ML estimates for materials that may not exist

## tetragonal La₂SeOF₂ (space group P4mm)
ML-r2SCAN shifted to the HSE06 gap results
onset of direct absorption at 10 per μm: 4.39 eV